A machine-learned model estimated all of the following values to approximate the stated functional; they are not calculations or measurements. Some random noise has been added.

The value we adopt for the estimated HSE06 defect-pair binding energy of bulk hexagonal BN with Ni on the B sublattice sitting right next to Sb at a site normally held by N (remark: all defects neutral) is 3.6 eV.
The predicted pair stabilization energy (energy saved by combining two neutral defects into a neutral complex) for one W atom in an interstitial position trapped at a single Ga vacancy in zinc-blende GaSb, using estimated HSE06, is 2.2 eV.
Modelling the nearest-neighbour configuration of interstitial Fe and a single Ni atom replacing Ti in rutile TiO2 with estimated HSE06, one finds that the binding energy (neutral pair relative to its separate neutral parts, positive if bound) is 3.0 eV.
The pair binding energy (neutral charge states, negative if unbound) for the Bi-on-F substitution immediately neighbouring Zr occupying one Ca site in CaF2 (Fm-3m), according to estimated HSE06, is 3.6 eV.
Question: For the 1NN complex of Sc on the Ga sublattice with H at a site normally held by As in GaAs (F-43m), what is the pairing energy (isolated neutral defects minus neutral pair, positive if bound) in estimated HSE06? Answer: about 1.18 eV.
With exchange and correlation described by estimated HSE06, the neutral-pair binding energy for Bi occupying one W site directly beside the Cd_W substitutional defect in monolayer WSe2 is about 1.7 eV.
Within the estimated HSE06 approximation, the neutral-pair binding energy for H substituting for O as a nearest neighbour of As on the O sublattice in quartz-type GeO2 takes the value about 0.95 eV.
In the estimated HSE06 description of an extra Na atom between lattice sites as a nearest neighbour of an extra O atom between lattice sites in monoclinic ZrO2, the neutral binding energy (referenced to the two isolated neutral defects, positive if pairing is favoured) is about 2.4 eV.
Entry for the nearest-neighbour pair of Bi on the P sublattice and the Cr_i defect in InP: estimated HSE06 association energy (energy released on pairing, with all species neutral) = about 0.29 eV.
Result for a single B atom replacing W paired with a single Mo atom replacing W at nearest-neighbour distance in WS2 (P63/mmc) (remark: all defects neutral), estimated HSE06 level, binding energy: about 0.6 eV.
Density functional theory with estimated HSE06 puts the pair binding energy (neutral charge states, negative if unbound) for a complex of Ca on the In sublattice and the In vacancy at nearest-neighbour separation in zinc-blende InP at 0.4 eV.
